# ML estimates (not first-principles results)

Calculations on the (041) Ba2Rh4In3 surface (Cmce) with ML-r²SCAN yield a work function of 2.81 eV.
Calculations on silicon-arsenic-tellurium-selenium-sulfur glass (7 at.% Si, 5 at.% As, 54 at.% Te, 27 at.% Se and 7 at.% S) with ML-r²SCAN+D3 (remark: a learned potential made the glass) yield a formation energy of 0.00 eV/atom.
Calculations on Hf6Mo5Al (Cmmm) with ML-r²SCAN yield an estimated band gap of 0.00 eV.
With ML-r²SCAN, we obtain for Mo2Ge3 (Cmmm) an energy of formation of -0.03 eV/atom.
Calculations on the (010) La2RuN3 surface (C2/c) with ML-r²SCAN yield an adsorption energy of F by r2SCAN of -2.26 eV.
With ML-HSE06+SOC, we obtain for the SiGe (9.375% Ge)–SiGe (37.5% Ge) heterointerface (substrate: Si0.59Ge0.41(001)) (remark: this method failed a lab check) a hole barrier from the first layer into the second of -0.15 eV.
Calculations on a neutral vacant nitrogen site in HfGe2N4 (Pbam) (N-rich) with ML-r²SCAN yield a defect formation energy of 2.06 eV.
Calculations on germanium-antimony-selenium glass (15 at.% Ge, 9 at.% Sb and 76 at.% Se) with an ML model of a learned potential yield a density of 4.29 g/cm³.
With ML-r²SCAN+U, we obtain for Ca14GaAg7O26 (R-3) (at 300 K) an isotopically pure lattice thermal conductivity of 4.0 W/(m K).
With ML-r²SCAN, we obtain for Sc5Ge2Se3 (C2/m) an energy of formation of -1.55 eV/atom.
Calculations on Ba4Au2Rh3 (C2/m) with ML-r²SCAN yield a plasma frequency of 2.15 eV.
With ML-HSE06+SOC, we obtain for In0.3125Ga0.6875As0.5Sb0.5/In0.75Al0.25P on InP(001) (remark: this method failed a lab check) a hole barrier from the first layer into the second of 1.00 eV.
With ML-DD-RSH-CAM, we obtain for Ni on Ga's site in AlGaS3 (Cmc21) (remark: further charges may be stable) a transition level above valence band (+1/0) of 0.28 eV.
With ML-HSE06, we obtain for Zr6Sc18As5Se15N4 (P-4m2) an estimated band gap of 0.00 eV.
With ML-HSE06+SOC, we obtain for the InGaSb (31.25% In)–GaAsSb (56.25% Sb) heterointerface (substrate: GaAs(001)) (remark: this method failed a lab check) a hole barrier from the first layer into the second of 0.56 eV.
With ML-r²SCAN, we obtain for Si20.1Al15.8O64 glass (remark: a learned potential made the glass) a formation energy of -2.98 eV/atom.